Values estimated by a neural network for possibly hypothetical materials (not calculations)

When Cmcm Hf3AlN(001) on P63/mmc Ti(0001) is calculated with ML-r2SCAN+rVV10, the Φ(Hf$_3$AlN) − Φ(Ti) is -0.72 eV.
When PuScTiAs$_2$ (space group #2) is calculated with ML-r2SCAN, the magnitude of the spin polarisation P at the Fermi energy is 4.1 %.